# Machine-learning estimates for materials that may not exist (not calculations)

1. CaMoO4 [I41/a]: ML-SCAN estimated E_gap 3.82 eV
2. NbV3C2 [Imma], (001) surface: ML-GGA-PBEsol vacuum work function 3.63 eV
3. SmGeGa₄ [Cmcm]: ML-r²SCAN bulk modulus B0 71 GPa
4. Mn₆Ga₈Ge₄C₃O₃ [Cmcm]: ML-r²SCAN intraband plasma frequency 2.12 eV
5. crystalline Zr₃WC₄/a-SiO₂ interface: ML-r²SCAN (remark: a learned potential made the glass) work of separation with slabs frozen at the interface geometry 1.04 J/m^2
6. amorphous Al52Si43Y5 oxynitride with 40% N: an ML model of a learned potential mass per unit volume 3.02 g/cm^3
7. pyrochlore Ho₂Hf₂O₇: ML-r²SCAN, quasi-harmonic to first order average linear CTE at 300 K (r2SCAN) 11.0 ppm/°C
8. Rh₆Sn₂Te [P-62m]: ML-r²SCAN ΔHf -0.26 eV atom⁻¹
9. amorphous Ba0.7Zr0.3O1.3 on GaN: ML-r²SCAN with hybrid band edges (remark: a learned potential made the glass; this method failed a lab check) CBO (Ba₀.₇Zr₀.₃O₁.₃ minus GaN) 1.37 eV
10. TiC/ZnTe(001): ML-r²SCAN with HSE06 band edges (remark: this method failed a lab check) n-SBH 0.85 eV
11. CoTa₅Pd₂ [C2/m]: ML-r²SCAN intraband plasma frequency 3.25 eV
12. cubic GaP(110) on monoclinic Li₃TaO₄(010): ML-r²SCAN+rVV10 (remark: this method failed a lab check) interface separation energy 0.54 J/m^2
13. ScMgIr₄Ga₂ [R-3m]: ML-r²SCAN estimated E_gap 0.00 eV
14. CaNiAs₂O₇ [P2₁/c]: ML-r²SCAN+U shear modulus μ 41.6 GPa
15. LiMgCdAlO₄ [R3]: ML-HSE ΔHf -2.32 eV atom⁻¹
16. In₀.₅₆₂₅Ga₀.₄₃₇₅As₀.₅P₀.₅/In₀.₄₃₇₅Ga₀.₅₆₂₅As₀.₉₃₇₅Sb₀.₀₆₂₅ heterojunction on a (001) InP substrate: ML-HSE06+SOC (remark: this method failed a lab check) barrier height for holes going from In₀.₅₆₂₅Ga₀.₄₃₇₅As₀.₅P₀.₅ to In₀.₄₃₇₅Ga₀.₅₆₂₅As₀.₉₃₇₅Sb₀.₀₆₂₅ -0.23 eV
17. Os(0001)/1L-PdS₂ junction: ML-r²SCAN+rVV10 unrelaxed interfacial cleavage energy 2.79 J/m^2
18. Lu₂Zr₂O₇ [C2/m], Cdᵢ defect: an ML model of the study of a defect (r²SCAN, against HSE06's band edges) (remark: further charges may be stable) E_f(defect) at EF = (EV + EC)/2 for the most favorable chemical potentials 0.93 eV
19. amorphous SiO2/HfO2 with an oxide layer of 75% B and 25% Y: ML-r²SCAN (remark: a learned potential made the glass; this method failed a lab check; the HfO2 is largely crystalline) threshold voltage shift -0.229 V
20. Ga₂SeS₂ [Cc], v_{Ga} defect: ML-r²SCAN+rVV10 with HSE06 band edges (remark: further charges may be stable) transition level ε(−1/0) measured from the VBM 0.89 eV
21. orthorhombic PtGe(011) on hexagonal Na₃Sb(0001): ML-r²SCAN+rVV10 (remark: this method failed a lab check) interface separation energy 0.98 J/m^2
22. TaMoGaC [P-3m1], C and Ta on each other's sites, charge: 0: ML-r²SCAN antisite pair formation energy (nearby sites) 9.25 eV
23. ordered Zn₀.₇₅Mg₀.₂₅S [I-42m], (102) surface: ML-r²SCAN+rVV10 ionization energy 6.46 eV
24. Sr₆SnBi₂O [Pm-3m]: ML-r²SCAN+rVV10 shear modulus μ 31.0 GPa
25. Ra₇SrMn₁₀O₁₈ [P222]: ML-HSE estimated E_gap 2.57 eV
26. amorphous Y69Ta17Si14 oxide: ML-r²SCAN with HSE06's shift (remark: a learned potential made the glass; this method failed a lab check) estimated Tauc gap 5.26 eV
27. tetragonal TaO₂(100)/tetragonal Li₂CN₂(101): ML-r²SCAN+rVV10 with HSE06 band edges (remark: this method failed a lab check) n-SBH 2.49 eV
28. amorphous Si12Se66Te22: an ML model of a learned potential mass per unit volume 4.21 g/cm^3
29. CsLaHgS₃ [Cmcm], (010) surface: ML-r²SCAN ionization energy 3.69 eV
30. In₂ScVS₆ [P2₁/c]: ML-r²SCAN (remark: without LO-TO splitting) top zone-centre optical mode 363 cm^-1
31. ordered In₀.₇₅Ga₀.₂₅P [P-43m], Ge_{P} defect, in the growth limit that most favours this defect: ML-r²SCAN with HSE06 band edges (remark: further charges may be stable) formation energy (EF = Eg/2) 0.70 eV
32. LiBeAl2Sb3 [P63], Sb vacancy: ML-HSE (remark: further charges may be stable) transition level ε(−1/0) measured from the VBM 0.72 eV